Compound	Theory	Remark	Gravimetric density [g cm⁻³]
melt-quenched amorphous In17.3Sn16.2Zn4.1O62.4	ML-r2SCAN+rVV10	a learned potential made the glass	6.67
amorphous Hf73Si15Ti12 oxide	ML-r2SCAN+rVV10	a learned potential made the glass	7.75